# ML estimates (not calculations)

[ML-r²SCAN] monoclinic SiPN₃ [P2₁, no. 4]: magnitude of the hydrostatic piezoelectric coefficient dh = 0.6 pC/N
[ML-r²SCAN] orthorhombic NbAg₉As₂Se₁₂ [Pmn2₁, no. 31]: magnitude of the hydrostatic piezoelectric coefficient dh = 2.4 pC/N
[ML-r2SCAN+rVV10 and r2SCAN] CsRbCu4Si3Te9 [Pmm2]: magnitude of the hydrostatic piezoelectric coefficient dh = 0.9 pC/N
[ML-PBEsol+U] NiRhTeO6 [P42nm]: magnitude of the hydrostatic piezoelectric coefficient dh = 0.3 pC/N
[ML-r2SCAN+U and HSE06] triclinic BeAl₁₅Hf₇VO₄₀ [P1, no. 1]: magnitude of the hydrostatic piezoelectric coefficient dh = 2.3 pC/N
[ML-r²SCAN] BiDyO3 [R3m]: magnitude of the hydrostatic piezoelectric coefficient dh = 11.9 pC/N
[ML-r2SCAN+U and HSE06] MgNiFeMoO6 [Pmn21]: magnitude of the hydrostatic piezoelectric coefficient dh = 2.3 pC/N
[ML-r²SCAN] trigonal SiB₁₂H₁₂ [P31c, no. 159]: magnitude of the hydrostatic piezoelectric coefficient dh = 1.3 pC/N
[ML-r2SCAN+rVV10 and r2SCAN] rhombohedral Sc₂Te₂S [R3m, no. 160]: magnitude of the hydrostatic piezoelectric coefficient dh = 8.6 pC/N
[ML-r2SCAN and HSE06] triclinic IrTa(AsO₄)₃ [P1, no. 1]: magnitude of the hydrostatic piezoelectric coefficient dh = 2.8 pC/N
[ML-r²SCAN] monoclinic ordered Zr₀.₅Ti₀.₅SiO₄ [P2, no. 3]: magnitude of the hydrostatic piezoelectric coefficient dh = 1.2 pC/N
[ML-r2SCAN+U and HSE06] tetragonal FeIrSbO₆ [P4₂nm, no. 102]: magnitude of the hydrostatic piezoelectric coefficient dh = 0.3 pC/N